Estimates, from a fitted model

Table. ML-estimated C12 [gigapascals].
Tm0.8Tb0.2N, 86
Y2Te3 (yttrium sesquitelluride), 19.2
Fe0.9Te0.1CoNi, 148
K5La2Gd3O10, 53
Fe1.52Ga0.48O3, 148
Al0.8Co6.21Cu0.11W0.88, 169
Na2CoI4, 10.3
BaTb3TlO7, 82
GeZnRuIr, 178
Cd2Si, 41.6
In0.1Pb0.9, 39.1
ZrMn2Ir2, 138
Nd3Bi5S12, 34.2
RuW2O8, 79
Yb0.4Nb0.6, 44.2
Na3MnF7, 23.2
MnIn2O5, 129
Mo0.97Ru0.03O2, 208
cubic Rb0.7Cs0.3I [Pm-3m, cubic], 6.2
Mn3Zn, 62
Sr4Mn3B3CO15, 65
ScCoAl, 67
KCaF3, 22.8
V14S17, 39.5